ML estimates for possibly hypothetical materials:

With ML-r²SCAN+rVV10, we obtain for Y24Cr3NiBi8 (P4/mmm) a heat of formation of -0.49 eV per atom.

With ML-r²SCAN+rVV10, we obtain for a Sr2CaTi3O9(103) slab (No. 123) an E_surf of 1.45 J/m².

Calculations on TeH13SN3O8 (No. 1) with ML-HSE06 yield a predicted Eg of 5.48 eV.

With ML-r²SCAN with hybrid band edges, we obtain for an amorphous B0.6Ba0.4O1.11N0.12 gate dielectric on Si (remark: a learned potential made the glass; this method failed a lab check) a conduction band offset Ec(B0.6Ba0.4O1.11N0.12) − Ec(Si) of 1.81 eV.